Within ML-r2SCAN, V2ZnSi3 (No. 5) is found to have an incompressibility of 164 GPa.
Within ML-r2SCAN and r2SCAN+rVV10, ordered Sr0.8Ca0.2Te (No. 139) is found to have a static dielectric constant of 11.
the ZnSe(110)/RhTe interface was studied in ML-r2SCAN, where its γ_int equals 0.7 J m⁻².
Within ML-r2SCAN+U, CaGdCrO4 (No. 107) is found to have an electron effective mass m* of 1.0 mₑ.